Machine-learning estimates for materials that may not exist (not simulated directly):

ML-evGW0 predicts that SrBaPoTe₂S₂ (space group No. 14) has a predicted E_gap of 1.53 eV.

ML-r2SCAN meta-GGA gives CdZnS₂ (space group No. 156) a predicted E_gap of 1.86 eV.

ML-r2SCAN with HSE06 band edges gives the point defect Mgᵢ in SnMgAsP (space group No. 1) (remark: further charges may be stable) a (+/0) CTL above the VBM of 1.56 eV.

ML-r2SCAN meta-GGA predicts that AgPt₄Mg₅ (space group No. 99) has a shear elastic modulus of 52 GPa.

ML-r2SCAN meta-GGA gives ZrLa₄O₈ (space group No. 62) an ε(0) of 23.7.

ML-r2SCAN meta-GGA gives trigonal potassium germanium fluoride a predicted E_gap of 7.34 eV.

ML-r2SCAN+rVV10 with HSE06 band edges gives the pentatungsten trisilicide (100)/barium hydride iodide (001) interface (remark: this method failed a lab check) an n-type barrier height of 1.33 eV.

ML-r2SCAN meta-GGA gives the (001) surface of Li2CdSiS4 (space group I-42m) an ionisation energy of 5.21 eV.

ML-r2SCAN meta-GGA gives CuGa2S4 (space group Fd-3m) a room-temperature resistivity of 57 micro-ohm cm.

ML-r2SCAN meta-GGA predicts that AlTi₂N (space group No. 166) has a Drude plasma frequency of 3.73 eV.

ML-r2SCAN with HSE06 band edges gives the point defect Li_Ca in CaSrSi (space group No. 62) (at the chemical potential limit most favorable to the defect) (remark: further charges may be stable) a midgap formation energy of 0.45 eV.

ML-HSE06 + spin-orbit coupling gives Al0.125Ga0.875As/Si0.375Ge0.625 on GaAs(110) (remark: this method failed a lab check) a valence-band offset (Al₀.₁₂₅Ga₀.₈₇₅As minus Si₀.₃₇₅Ge₀.₆₂₅) of -0.40 eV.